Machine-learning estimates, not calculations

Calculations on P63mc CuI(10-10) on Pnma BiF3(100) with estimated r²SCAN+rVV10 yield a work of separation W_sep of 0.37 J m⁻².

With estimated r²SCAN+rVV10, we obtain for the Ce(001)/B-ended rhenium diboride-structured ReB₂(0001) interface (remark: this method has passed no lab check, and failed one on pairs that react) a work of separation W_sep of 3.79 J m⁻².

Calculations on a Re(101̄0)/Y₃Ge₅(001) junction with estimated r²SCAN+rVV10 yield a work of separation W_sep of 3.75 J m⁻².

With estimated r²SCAN+rVV10, we obtain for a TmAu(110)/HoHg(100) junction a work of separation W_sep of 2.32 J m⁻².

Calculations on the Al(111)/molybdenum disilicide-structured WSi₂(001) interface with estimated r²SCAN+rVV10 (remark: this method has passed no lab check, and failed one on pairs that react) yield a work of separation W_sep of 2.51 J m⁻².

Calculations on a HfS₂(0001)/Ag₂GeS₃(100) junction with estimated r²SCAN+rVV10 yield a work of separation W_sep of 0.26 J m⁻².

With estimated r²SCAN+rVV10, we obtain for the Zr(0001)/Si-ended X1 oxyorthosilicate-structured La₂SiO₅(010) interface (remark: this method failed a lab check: a work of adhesion's change between two substrates) a work of separation W_sep of 1.61 J m⁻².

Calculations on Pm-3n Mo3Ga(111) on P43212 ZnP2(001) with estimated r²SCAN+rVV10 (remark: this method failed a lab check: work of separation) yield a work of separation W_sep of 2.67 J m⁻².

With estimated r²SCAN+rVV10, we obtain for a LaSn₃(111)/Pt₂Si₃(0001) junction a work of separation W_sep of 2.13 J m⁻².

With estimated r²SCAN+rVV10, we obtain for C2/m Nb2Se(001) on Pnma Ni2Si(101) a work of separation W_sep of 1.99 J m⁻².

With estimated r²SCAN+rVV10, we obtain for P4132 Ta3Al2C(100) on Ibam Ba2ZnSb2(010) (remark: this method failed a lab check: work of separation) a work of separation W_sep of 1.76 J m⁻².

With estimated r²SCAN+rVV10, we obtain for an AlInP₂(100) [zincblende (110)]/rhombohedral MoS₂(0001) junction a work of separation W_sep of 0.28 J m⁻².

Calculations on a ZrSi₂(021)/TaO₂(110) junction with estimated r²SCAN+rVV10 yield a work of separation W_sep of 1.53 J m⁻².

With estimated r²SCAN+rVV10, we obtain for a Bi₂Ru₂O₇(111)/Bi₃Se₄(0001) junction a work of separation W_sep of 0.66 J m⁻².

With estimated r²SCAN+rVV10, we obtain for a monoclinic BiVO₄(110)/GdNbO₄(110) junction a work of separation W_sep of 1.41 J m⁻².

Calculations on a Sc₅Si₃(101̄0)/Ge(110) junction with estimated r²SCAN+rVV10 (remark: this method failed a lab check: work of separation) yield a work of separation W_sep of 2.8 J m⁻².

With estimated r²SCAN+rVV10, we obtain for P6/mmm LaCu2(10-10) on Cmcm BaPd(010) a work of separation W_sep of 1.71 J m⁻².

Calculations on Pm-3m TiRu(100) on Fm-3m Rb2SnCl6(110) with estimated r²SCAN+rVV10 (remark: this method failed a lab check: work of separation) yield a work of separation W_sep of 1.89 J m⁻².

With estimated r²SCAN+rVV10, we obtain for a SrRuO₃(010)/In(001) junction a work of separation W_sep of 1.43 J m⁻².

Calculations on the Cu(001)/antifluorite-structured Li₂O(110) interface with estimated r²SCAN+rVV10 (remark: this method failed a lab check: a work of adhesion's change between two substrates) yield a work of separation W_sep of 1.11 J m⁻².

With estimated r²SCAN+rVV10, we obtain for Fm-3m Al(110) on Pm-3m CsHgF3(110) (remark: this method failed a lab check: work of separation) a work of separation W_sep of 2.35 J m⁻².

With estimated r²SCAN+rVV10, we obtain for a Nb₃Sn(100)/Ni₃Sn₄(201̄) junction a work of separation W_sep of 3.19 J m⁻².

With estimated r²SCAN+rVV10, we obtain for Ga(010) on Si-ended V3Si(111) (A15 structure) (remark: this method has passed no lab check, and failed one on pairs that react) a work of separation W_sep of 2.77 J m⁻².

With estimated r²SCAN+rVV10, we obtain for a ScAl₃(100)/FeP₂(010) junction (remark: this method failed a lab check: work of separation) a work of separation W_sep of 2.22 J m⁻².